Machine-learning estimates, not calculations

| Compound | Space group | System | Method | Migration barrier [eV] |
|---|---|---|---|---|
| β-Si3N4 | #176 | Pt diffusing interstitially, q = +2 | surrogate HSE | 0.68 |
| fcc Ni | #225 | diffusion of Ni-site Se via Ni vacancies | ML-estimated r²SCAN | 1.25 |
| ZnSe | F-43m | Al migration by the interstitial mechanism, zinc-blende, charge -1 | ML-estimated r²SCAN | 1.01 |
| tetragonal SrTiO3 | #140 | diffusion of O-site As via O vacancies, q = +1 | ML-estimated r²SCAN | 1.5 |
| CaF2 | Fm-3m | Si migration by the interstitial mechanism, fluorite-type, charge +4 | surrogate HSE | 2.46 |
| C54 TiSi2 | #70 | diffusion of Si-site Co via Si vacancies | ML-estimated r²SCAN | 1.28 |
| polar orthorhombic HfO2 | #29 | diffusion of Hf-site In via Hf vacancies, q = -5 | ML-estimated HSE | 2.48 |
| ordered crystalline InGaZnO4 | #10 | Ta diffusing interstitially, q = +4 | surrogate HSE | 1.41 |